These calculated values have been blurred a little, so none is exact

monoclinic HfO2 (P21/c), single S atom replacing O in the first coordination shell of C occupying one O site by approximate HSE06 (remark: C_O–S_O(+6) may not be converged; the host may rearrange around C_O(+6); C_O(+6) may not be converged; a level of C_O–S_O may be missing) → binding energy associated with C_O(+6) + S_O(0) → C_O–S_O(+6) 1.5 eV
4H-SiC (P63mc), Si_C substitutional defect directly beside Al substituting for Si by approximate HSE06 (remark: Al_Si–Si_C(+5) may not be converged; Al_Si–Si_C(+4) may not be converged) → E(+5/+4) − E_VBM 0.21 eV